In0.125Ga0.875As0.1875Sb0.8125/AlP0.25Sb0.75 on InP(110) by ML-HSE06 with spin–orbit coupling (remark: this method failed a lab check) → hole barrier from the first layer into the second 0.64 eV
Ge₀.₉₃₇₅Sn₀.₀₆₂₅/Si₀.₈₄₃₇₅Ge₀.₁₂₅Sn₀.₀₃₁₂₅ heterojunction, strained to Si₀.₅Ge₀.₅ (001) by ML-HSE06 with spin–orbit coupling (remark: this method failed a lab check) → hole barrier from the first layer into the second 0.83 eV
AlP/GaAs₀.₄₃₇₅P₀.₅₆₂₅ heterojunction, strained to Ge (110) by ML-HSE06 with spin–orbit coupling (remark: this method failed a lab check) → hole barrier from the first layer into the second -0.77 eV
In0.8125Ga0.1875As/In0.0625Al0.5625Ga0.375Sb on ZnTe(001) by ML-HSE06 with spin–orbit coupling (remark: this method failed a lab check) → hole barrier from the first layer into the second -0.43 eV